Surrogate-model predictions

Task: estimate the ML-HSE06 result for interstitial Na beside interstitial Fe in diamond cubic Si (space group Fd-3m).
Answer: binding energy (positive if they attract) (Fe_i(0) + Na_i(+1) → Fe_i–Na_i(+1)) 0.15 eV

Task: estimate the ML-HSE06 result for Nb at a site normally held by Ti and the Ge-on-Ti substitution on neighbouring sites in anatase TiO2.
Answer: binding energy, neutral complex from neutral partners 0.02 eV

Task: estimate the surrogate HSE06 result for the nearest-neighbour pair of Ag occupying one Hf site and Mg on the Hf sublattice in monoclinic HfO2 (space group P21/c).
Answer: binding energy (attraction positive) for Ag_Hf(-1) + Mg_Hf(-1) → Ag_Hf–Mg_Hf(-2) 1.02 eV

Task: estimate the ML-HSE06 result for the first-neighbour pair formed by N at an interstitial site and the Fe_i defect in wurtzite AlN (space group P63mc).
Answer: binding energy (positive if they attract) (Fe_i(0) + N_i(-1) + e⁻ → Fe_i–N_i(-2)) 1.8 eV

Q: What does estimated HSE06 give for O occupying one C site immediately neighbouring a single Li interstitial in 3C-SiC?
A: The energy lowering upon pairing, O_C(+1) + Li_i(+1) → O_C–Li_i(+2) is -0.16 eV.

Task: estimate the ML-predicted HSE06 result for substitutional Nb on the W sublattice paired with Te on the S site in bulk 2H-WS2.
Answer: E_B (neutral) -0.03 eV

Task: estimate the ML-predicted HSE06 result for Na occupying one La site in the first coordination shell of Si at a site normally held by Al in rhombohedral perovskite LaAlO3.
Answer: binding energy of the +1 complex 0.14 eV

Q: What does estimated HSE06 give for an extra, interstitial Co atom beside a B atom occupying a Ge site in SiGe, ordered as zinc blende (the real alloy is random)?
A: The binding energy (positive if they attract) (B_Ge(-1) + Co_i(+1) → B_Ge–Co_i(0)) is 0.48 eV.

Task: estimate the ML-HSE06 result for the nearest-neighbour pair of interstitial Fe and Sc occupying one Zr site in Hf0.5Zr0.5O2 in hafnia's polar orthorhombic form, with Hf and Zr in alternate (001) planes.
Answer: binding energy with pair and constituents neutral 3.32 eV

Task: estimate the estimated HSE06 result for Ba on Zr's site next to W on Zr's site in monoclinic ZrO2.
Answer: binding energy of the complex formed via Ba_Zr(-2) + W_Zr(+1) → Ba_Zr–W_Zr(-1) 0.7 eV

Q: What does ML-HSE06 give for C on O's site next to W on Y's site in cubic Y2O3 (space group Ia-3)?
A: The binding energy (positive if they attract) (C_O(+1) + W_Y(+1) → C_O–W_Y(+2)) is 2.18 eV.

Task: estimate the ML-HSE06 result for Cd substituting for Si beside C substituting for N in beta-Si3N4 (space group P63/m).
Answer: E_B (neutral) 2.17 eV

Task: estimate the surrogate HSE06 result for the complex formed by an Y substitutional on Si and a vanadium interstitial in α-quartz SiO₂.
Answer: binding energy of the complex (energy cost of separating the pair) for Y_Si⁻¹ + vanadiumᵢ⁰ → (Y_Si-vanadiumᵢ)⁻¹ 0.69 eV

Task: estimate the ML-estimated HSE06 result for substitutional silicon on the zinc sublattice next to a chlorine interstitial in zinc-blende ZnS (space group F-43m).
Answer: binding energy (attraction positive) for Si_Zn(+2) + Cl_i(-1) → Si_Zn–Cl_i(+1) 1.23 eV

Task: estimate the ML-HSE06 result for Ta on Sn's site next to interstitial Cl in cassiterite (SnO2).
Answer: fixed-charge binding energy (q = +2) -0.12 eV

Q: What does ML-HSE06 give for O occupying one Zn site next to substitutional Cd on the Zn site in wurtzite ZnO (space group P63mc)?
A: The binding energy (positive if they attract) (between neutral defects) is 0.48 eV.